{"formula": "AlB3O6", "sg": "Pca21", "xc": "ML-r2SCAN meta-GGA", "electron mass (along c) [m_e]": 0.66}
{"formula": "C11H11NOW2", "sg": "P-1, #2", "xc": "ML-r2SCAN+rVV10", "distance to the next valence band [eV]": 0.035}
{"formula": "Rh5Ga2Si", "sg": "Pbam, #55", "xc": "ML-r2SCAN meta-GGA", "reflectance (650 nm) [%]": 59.8}
{"formula": "B2TeO6", "sg": "Cmce, #64", "xc": "ML-r2SCAN meta-GGA", "distance to the next valence band [eV]": 0.021}
{"formula": "CuSbBr4", "sg": "P-42c, #112", "xc": "ML-r2SCAN+rVV10", "volume [Å³/atom]": 30.0}
{"formula": "CsNdS2", "sg": "P6_3/mmc, #194", "xc": "ML-r2SCAN+rVV10", "Debye temperature of the mean phonon frequency [K]": 281}
{"formula": "Sc4Ag2GaAl", "sg": "R-3m, #166", "xc": "ML-r2SCAN meta-GGA", "remark": "probably metallic, and in good metals electrons carry most of the heat", "minimum lattice thermal conductivity [W/(m K)]": 0.821}
{"formula": "CsRaAmWO6", "sg": "F-43m", "xc": "ML-r2SCAN meta-GGA", "electron density of states mass [m_e]": 2.8}